{"compound": "monoclinic VPo₂", "space_group": "C2/m, #12", "method": "ML-r2SCAN+rVV10", "remark": "without LO-TO splitting", "highest zone-center phonon [cm⁻¹]": 249}
{"compound": "cubic Co₂Nb₂Se₇", "space_group": "Fd-3m, #227", "method": "ML-PBE0", "remark": "without LO-TO splitting", "highest zone-center phonon [cm⁻¹]": 298}
{"compound": "DyNb30Si23W2", "space_group": "Cmmm", "method": "ML-r²SCAN", "remark": "without LO-TO splitting", "highest zone-center phonon [cm⁻¹]": 454}
{"compound": "Cd6TeSeS4", "space_group": "P1", "method": "ML-r2SCAN+rVV10", "remark": "without LO-TO splitting", "highest zone-center phonon [cm⁻¹]": 284}